Estimates, from a fitted model

# ML-estimated Debye temperature [K]; ML-estimated highest zone-center phonon frequency [cm⁻¹]; ML-estimated melting point [kelvins]; ML-estimated shear modulus [GPa]
Cd1 Cu4 Eu1 S8 Sn2, 259, 360, 1200, 24.1
Ti2AlC0.3N0.7, 719, 635, 2300, 121
intermetallic V3Re7 (I-43m), 326, 269, 2400, 116
Si0.2Al0.8, 421, 350, 840, 32.3
P15Ge1.9Si0.1S15, 240, 617, 680, 9.4
YbMnBi2, 152, 161, 1100, 23.3
B2 Na3 O6 Tm1, 450, 1329, 1500, 36.6
intermetallic NbAlNi1.8Co0.2, 315, 334, 1600, 60
intermetallic EuPdSn3, 192, 175, 1100, 23.4
ytterbium palladium arsenide YbPd2As2, 226, 257, 1500, 33.4
intermetallic Cr2Sn, 342, 265, 1400, 53
As1 Cu2 Se3, 240, 245, 810, 22.8
LaY13, 225, 154, 1600, 23.2
LaCa0.51Ba0.49NiO4, 383, 670, 1800, 63
intermetallic Mg2EuGa, 253, 233, 1000, 25.0
intermetallic CaHfCu, 223, 206, 1100, 25.1
As6 In4 Pd7 (Im-3m), 209, 225, 1100, 30.9
KLaCdSbAs, 211, 194, 1300, 21.5
molybdenum silicide Mo3Si7, 754, 442, 2200, 177
As1 P1 S7 Sb1 Tl3, 156, 518, 720, 10.3
Ca1 Ge1 Zn1, 338, 242, 1300, 39.5
hafnium iridium germanide HfIrGe, 288, 257, 2300, 92
intermetallic LuAu2, 219, 160, 1900, 49.5
Fe2CoF8, 395, 628, 1000, 32.1
intermetallic Ir4ReLa3, 167, 225, 1800, 37.5
Lu5Sn9Pd6, 235, 202, 1400, 40.8
O2 Se1 Y2, 415, 443, 2300, 65
manganese nickel germanide Mn3Ni4Ge4, 358, 302, 1200, 58
intermetallic Co0.99Ga8Ir0.01Lu2, 302, 264, 1200, 48.8
intermetallic Mg3Au0.75Zn0.25 (P-3c1), 284, 289, 980, 25.6
hafnium titanium germanide Hf0.025Ti1.225Ge, 445, 378, 1900, 88
Ge3 Ni1, 358, 268, 830, 53